Q: What does ML-HSE06+SOC give for the Zn0.625Mg0.375S0.625Se0.375/GaAsP (37.5% P) heterojunction (substrate: GaP(001)) (remark: this method failed a lab check)?
A: The VBO (first layer − the second layer) is -1.45 eV.

Task: estimate the ML-r2SCAN+rVV10 result for amorphous S25Ge20Zn14Se41 (remark: a learned potential made the glass).
Answer: density 3.86 g/cc

Q: What does ML-r²SCAN give for Ti3VZn8 in R3m, No. 160?
A: The Drude plasma energy ħΩ_p is 2.46 eV.

Q: What does ML-r²SCAN give for CaPt3As in P4/nmm, No. 129?
A: The Drude plasma energy ħΩ_p is 3.69 eV.

Q: What does ML-r2SCAN+rVV10 give for bilayer LiBrO2 (remark: this method failed a lab check)?
A: The reversible work of separation per unit interface area is 0.321 J m-2.

Task: estimate the ML-r2SCAN+rVV10 result for NiRu3Sb12 in C2/m, No. 12.
Answer: shear modulus 59 GPa

Q: What does ML-r2SCAN+rVV10 give for NiAs-type rhodium monotelluride (10-10)/rhombohedral Ba3As2O8(0001) (remark: this method failed a lab check)?
A: The work of separation (WoS) is 0.30 J m-2.

Q: What does ML-r2SCAN+rVV10 with HSE06 band edges give for tetragonal zirconium monosulfide (001) on top of ferroelectric orthorhombic hafnium oxide (100) (remark: this method failed a lab check)?
A: The n-type Schottky barrier height is 1.33 eV.

Q: What does ML-r²SCAN give for Al53B19Fe28 amorphous alloy (remark: a learned potential made the glass)?
A: The formation energy is 0.00 eV per atom.

Q: What does ML-r²SCAN give for zirconia with a largely disordered Al3Pb overlayer (remark: a learned potential made the glass)?
A: The unrelaxed work of adhesion is 1.67 J m-2.

Task: estimate the ML-HSE06 result for CdH2SBr2 in Cmc2_1, No. 36.
Answer: predicted VBM–CBM gap 4.09 eV

Task: estimate the ML-r2SCAN+rVV10 result for Ga2PtS5 in C2/m, No. 12.
Answer: heat of formation -0.62 eV per atom